Machine-learning estimates, not calculations

crystal; method; remark; work of separation [J/m2]
P2₁/c Pb₂O₃(100) with a Cmce BaSiN₂(010) overlayer; surrogate r²SCAN+rVV10; -; 0.87
Fd-3m Pd13Te3(111) on P42/mnm RuO2(100); surrogate r²SCAN+rVV10; -; 1.66
P4/mmm FePt(101) with an I4₁/amd Sn(101) overlayer; surrogate r²SCAN+rVV10; -; 2.62
Pnnm CaBr2(010) on Pnma TcP3(100); surrogate r²SCAN+rVV10; -; 0.41
Pnma LaAsTe(001) with a Pnma NiGe(101) overlayer; surrogate r²SCAN+rVV10; this method failed a lab check: work of separation; 1.59
I4̄2d AgInS₂(101) with a Cmcm ScGe(111) overlayer; surrogate r²SCAN+rVV10; this method failed a lab check: work of separation; 1.07
P6₃/mmc PdTe(101̄0) with a P6̄m2 TaN(101̄0) overlayer; surrogate r²SCAN+rVV10; -; 0.58
Pmmn TaNi₃(001) with a P2₁3 RhSi(110) overlayer; surrogate r²SCAN+rVV10; -; 3.77
R3̄m Bi₂Te₂Se(0001) with a Pna2₁ MgSiN₂(010) overlayer; surrogate r²SCAN+rVV10; -; 0.4
R3̄m NaTmS₂(101̄4) with an I4₁/a SrZnF₄(001) overlayer; surrogate r²SCAN+rVV10; -; 1.05
Pnma GeS(100) with a Pmmn Cu₃Ge(100) overlayer; surrogate r²SCAN+rVV10; this method failed a lab check: work of separation; 0.83
P6₃/mmc La(0001) with a P6₃/mmc Pm(0001) overlayer; surrogate r²SCAN+rVV10; -; 2.03
I4/mmm Ba₃In₂O₆(001) with a P4/nmm NdOCl(001) overlayer; surrogate r²SCAN+rVV10; -; 0.56
P3̄m1 Ta₂C(0001) with a Cmcm TaB(111) overlayer; surrogate r²SCAN+rVV10; -; 5.85
R3̄ YI₃(0001) with a Cmcm Pd₃S(001) overlayer; surrogate r²SCAN+rVV10; this method failed a lab check: work of separation; 0.63
R3̄m RbLaO₂(101̄4) with a P6₃mc ZnO(101̄0) overlayer; surrogate r²SCAN+rVV10; -; 0.95
R3̄m Ca₂AsI(0001) with a C2/c SrGeO₃(101̄) overlayer; surrogate r²SCAN+rVV10; -; 0.55
Pm3̄n V₃Si(110) with a Pm3̄m MgPd(110) overlayer; surrogate r²SCAN+rVV10; -; 3.03
RuAl(110)–N-ended Ta₂N(112̄1) (ε-Fe2N structure) interface; surrogate r²SCAN+rVV10; this method has passed no lab check, and failed one on pairs that react; 3.3
Ibam Ba₂ZnBi₂(010) with a P3̄1m Ta₂N(101̄0) overlayer; surrogate r²SCAN+rVV10; this method failed a lab check: work of separation; 1.82
Mg(0001)–Pd-ended PdCoO₂(0001) (delafossite structure) interface; surrogate r²SCAN+rVV10; this method has passed no lab check, and failed one on pairs that react; 3.84
Immm CsS(010) with an I4/mmm TiGa₃(001) overlayer; surrogate r²SCAN+rVV10; this method failed a lab check: work of separation; 1.01
F-43m AgI(110) on R-3m CuRhO2(10-14); surrogate r²SCAN+rVV10; -; 0.83
P6₃/mcm Nb₅N₆(101̄0) with a Pm3̄m HfRu(100) overlayer; surrogate r²SCAN+rVV10; -; 4.12